Machine-learning estimates, not calculations

Crystal	Space group	System	Method	Remark	Result
HfZrO4	Pc	vacancy of Hf next to a vacancy of Zr, an ordered alloy	ML-estimated HSE06	shallow levels aren't counted	-2/-3 thermodynamic level (from VBM) 2 eV
diamond cubic Si	-	Zn on the Si sublattice in the first coordination shell of the O-on-Si substitution	surrogate HSE06	shallow levels aren't counted	position of the 0/-1 level above the VBM 1.09 eV
4H-SiC	-	first-neighbour pair formed by a single Li interstitial and the V_C defect	estimated HSE06	-	binding energy (positive if they attract) (v_C(0) + Li_i(+1) → v_C–Li_i(+1)) 1.48 eV
wurtzite GaN	-	nearest-neighbour configuration of the Mn interstitial and a single Ca atom replacing Ga	ML-predicted HSE06	shallow levels aren't counted	+1/0 transition level relative to the CBM (downward) 0.99 eV
diamond-cubic Ge	-	interstitial F paired with Li at an interstitial site at nearest-neighbour distance	surrogate HSE06	-	binding energy (positive if they attract) (F_i(-1) + Li_i(+1) → F_i–Li_i(0)) 0.55 eV
monoclinic ZrO2	-	nearest-neighbor pair of interstitial O and a Na_i interstitial	ML-predicted HSE06	-	binding energy, neutral complex from neutral partners 2.73 eV
zinc-blende ZnS	F-43m	W on Zn's site next to interstitial H	ML-HSE06	-	binding energy (positive if they attract) (between neutral defects) 1.81 eV
cubic Sc₂O₃	-	Sb substitutional on Sc neighboring vanadium at an interstitial site	ML-estimated HSE06	-	binding energy Eb (Sb_Sc′′ + vanadiumᵢ′ ⇌ (Sb_Sc-vanadiumᵢ)′′′, isolated defects minus complex) 1.07 eV
β-Ga2O3	-	C_O-W_Ga pair	estimated HSE06	-	binding energy (positive if they attract) (Fermi level at the host's own trapped hole's level) -3.31 eV
tetragonal SrTiO3	I4/mcm	Mo at a site normally held by Sr with one Hf atom in place of a host Sr atom as its nearest neighbour	ML-predicted HSE06	-	binding energy (positive if they attract) (Hf_Sr(+2) + Mo_Sr(+3) → Hf_Sr–Mo_Sr(+5)) 0 eV
Al2O3	R-3c	Si on interstitial sites with charge +2, corundum	estimated r2SCAN	-	migration barrier 2.6 eV
wurtzite BeO	-	B on interstitial sites with charge +1	ML-predicted r2SCAN	-	migration enthalpy 1.26 eV
ZnTe	F-43m	S migration by the interstitial mechanism, zinc-blende, charge -2	ML-predicted r2SCAN	-	migration barrier 1.24 eV
monoclinic HfO2	P21/c	substitutional molybdenum on the hafnium sublattice beside fluorine on the oxygen site	ML-estimated HSE06	shallow levels aren't counted	0/-2 level relative to the VBM 5.22 eV
ZnSe	F-43m	Cr_int carrying total charge +1, zinc-blende	estimated HSE06	-	activation energy for migration 0.46 eV
hexagonal La2O3	P-3m1	Zr at a La site beside Sc at a La site	ML-predicted HSE06	-	binding energy (positive if they attract) (between neutral defects) 0.21 eV
crystalline InGaZnO4, with Ga and Zn ordered in rows	-	first-neighbour pair formed by a single Ti atom replacing In and the Nb-on-Zn substitution	ML-HSE06	-	energy lowering upon pairing, Nb_Zn(+2) + Ti_In(+1) → Nb_Zn–Ti_In(+3) -0.44 eV
diamond	-	Sn_C substitutional defect immediately neighbouring an interstitial Ni atom	ML-HSE06	shallow levels aren't counted	+1/0 level, VBM-referenced 2.1 eV
rutile SnO2	-	nitrogen in place of one oxygen atom next to a Cu_i interstitial	ML-HSE06	-	binding energy (positive if they attract) (N_O(0) + Cu_i(+2) → N_O–Cu_i(+2)) 0.41 eV
zinc-blende SiGe	-	vacant Ge site in the first coordination shell of Al on the Ge sublattice, an ordered alloy	ML-estimated HSE06	-	energy gain upon Al_Ge(-1) + v_Ge(-1) → Al_Ge–v_Ge(-2) 0.17 eV
wurtzite AlN	P63mc	Li atom occupying an Al site next to a Be interstitial	surrogate HSE06	shallow levels aren't counted	+1/0 ionization level above the VBM 0.72 eV
GaP	-	interstitial Ag atoms with charge +2, zinc-blende	estimated r2SCAN	-	migration barrier 0.53 eV
low quartz (SiO2)	-	P_Si-Sr_Si complex	estimated HSE06	-	binding energy for E_F pinned at the conduction band's bottom -0.08 eV
2H-WS2	-	Ge on W's site next to Ta on W's site	ML-estimated HSE06	shallow levels aren't counted	CBM-referenced depth of ε(-2/-3) 0.32 eV